Machine-learning estimates, not calculations

When the +1 state of Ga on interstitial sites in zinc-blende ZnTe is calculated with ML-predicted r2SCAN, the migration barrier is 0.99 eV.
We ran ML-r2SCAN on Cu in interstitial configuration with charge 0 in bixbyite Y2O3 and found that its diffusion barrier is 0.8 eV.
We ran surrogate r2SCAN on diffusing Ni interstitials in the +2 charge state in In0.5Ga0.5As, with In and Ga in alternate (001) planes (the real alloy is mostly random) and found that its activation energy for migration is 0.6 eV.
When interstitial Co [+2] in ZrO2 (monoclinic) is calculated with ML-predicted r2SCAN, the diffusion barrier is 3.16 eV.
When Ar(i), q = 0 in AlAs in F-43m (zinc-blende) is calculated with ML-estimated r2SCAN, the migration enthalpy is 1.13 eV.
We ran ML-estimated r2SCAN on mobile interstitial Cu carrying total charge -1 in 4H-SiC and found that its migration barrier is 1.48 eV.
We ran ML-predicted HSE06 on the interstitial Ag atom, q = +2 in Cu2O (cuprite) and found that its long-range migration barrier is 0.3 eV.
When interstitial bismuth diffusion in MgO in Fm-3m (rock-salt, charge +5) is calculated with ML-estimated HSE06, the rate-limiting migration barrier is 3.65 eV.
We ran ML-estimated r2SCAN on vacancy-assisted Te on O sites (with V_O), q = +2 in LiTaO3 in R3c (rhombohedral) and found that its activation energy for migration is 2.87 eV.
We ran estimated HSE06 on Al substituting C and migrating via a C vacancy carrying total charge +1 in C in Fd-3m (diamond-cubic) and found that its migration barrier is 9.33 eV.
We ran ML-estimated r2SCAN on P on the Ge site paired with a Ge vacancy with charge -1 in Ge (diamond-cubic) and found that its long-range migration barrier is 1.44 eV.
We ran ML-predicted r2SCAN on Sb migration by the interstitial mechanism in LaAlO3 in R-3c (rhombohedral, charge +1) and found that its hopping barrier for long-range diffusion is 1.11 eV.
We ran ML-HSE06 on the 0 state of Ti on interstitial sites in Si2N2O in Cmc21 (orthorhombic) and found that its migration enthalpy is 0.7 eV.
We ran ML-estimated r2SCAN on vacancy-assisted Lu on Si sites (with V_Si) in charge state +3 in Si (diamond-cubic) and found that its energy barrier for diffusion (excluding formation) is 2.62 eV.
We ran estimated r2SCAN on vacancy-assisted As on Zn sites (with V_Zn) [-1] in ZnSe in F-43m (zinc-blende) and found that its long-range migration barrier is 1.77 eV.
We ran ML-r2SCAN on the Te_O-V_O pair [0] in ZrSiO4 (zircon-type) and found that its long-range migration barrier is 4.07 eV.
When the +1 state of Zn interstitial in SiGe in F-43m (ordered zinc-blende) is calculated with ML-r2SCAN, the migration barrier is 0.48 eV.
We ran estimated r2SCAN on B interstitial [+1] in monoclinic HfO2 and found that its hopping barrier for long-range diffusion is 1.34 eV.
We ran ML-estimated HSE06 on the Cl_O-V_O pair [+1] in Sc2O3 (bixbyite) and found that its hopping barrier for long-range diffusion is 3.08 eV.
When Te migration by the interstitial mechanism in Al2O3 in R-3c (corundum, charge +2) is calculated with surrogate r2SCAN, the diffusion barrier is 2.45 eV.
When vacancy-mediated Li_In (V_In partner) with charge -5 in In2O3 (bixbyite) is calculated with ML-estimated r2SCAN, the migration energy is 1.6 eV.
When Co in interstitial configuration in the 0 charge state in GeO2 (rutile) is calculated with ML-estimated HSE06, the long-range migration barrier is 0.18 eV.
We ran ML-estimated r2SCAN on Ta on interstitial sites [+1] in crystalline InGaZnO4, with Ga and Zn ordered in rows and found that its migration barrier is 1.05 eV.
We ran ML-predicted r2SCAN on migration of interstitial Pd in BeO in P63mc (wurtzite, charge 0) and found that its long-range migration barrier is 0.66 eV.